At the ML-r²SCAN+rVV10 with HSE06 band edges level, monolayer SnS on Cu(111) (remark: this method failed a lab check) shows an electron injection barrier of 0.90 eV. According to ML-r²SCAN, the Y2Po2O7(100) surface (space group Fd-3m, no. 227) (from the bulk band edges) has an ionization energy of 4.30 eV. At the ML-r²SCAN+rVV10 level, Rb2OHBr (space group P2_1/m, no. 11) shows an estimated Eg of 4.10 eV. According to ML-r²SCAN+rVV10, CoAl(110)/ZnAl2O4(001) (remark: this method failed a lab check) has a work of separation of 0.99 J m-2. According to ML-r²SCAN, the PdCoSi(101) surface (space group Pnma, no. 62) has a WF of 4.68 eV. According to ML-r²SCAN+rVV10, the P_Ge–Ge_P double antisite in CdGeP2 (cadmium germanium diphosphide) (space group I-42d, no. 122) (charge: 0) has a formation energy of a pair of neighbouring anti-site defects of 1.17 eV. According to ML-HSE06, on the structure from r²SCAN+rVV10, Bi4Sr8H2O (space group I4/mmm, no. 139) has a HSE06 electronic dielectric constant of 8.01. According to ML-r²SCAN+U, GaCrBaO4 (space group Fd-3m, no. 227) has a B0 of 142 GPa.